Sr2RhAg3Sn4 (P-4m2); ML-DFT-r2SCAN; estimated energy gap: 0.00 eV
BaSr3Mn4O12 (Pmc21); ML-r2SCAN+U; estimated energy gap: 1.42 eV
Co8Cd3MoSe8S4 (Cm); ML-r2SCAN+rVV10; estimated energy gap: 0.18 eV
MnAgLiCl$_4$ (Imma); ML-r2SCAN+U+rVV10; estimated energy gap: 3.47 eV